Y2Pt3InGa4 (P-4m2) by ML-r²SCAN => density of states at the Fermi energy 0.45 per eV per atom
CoP₂O₆ (cobalt metaphosphate) (C2/c, no. 15) by ML-r2SCAN+U => characteristic Debye temperature Θ 519 K
BaMg₃Sb₂Sc (C2, no. 5) by ML-r²SCAN => volume-normalised absorption cross-section of a small spherical particle in water over 400–700 nm 13 μm²/μm³
Cu₅Ga₂HfTc₈U (Pmm2, no. 25) by ML-r²SCAN => ε_2^inter(2 eV) 30